ML-HSE06 + SOC gives In0.4375Al0.5625As/In0.25Al0.75P on In0.81Al0.19As(001) (remark: this method failed a lab check) a valence-band offset (In0.4375Al0.5625As minus In0.25Al0.75P) of 0.21 eV. ML-HSE06 + SOC predicts that Zn0.8125Mg0.1875S0.125Se0.875/Ge0.21875Si0.78125, coherently strained to (001)-oriented InP (remark: this method failed a lab check) has a valence-band offset (Zn0.8125Mg0.1875S0.125Se0.875 minus Si0.78125Ge0.21875) of -1.14 eV.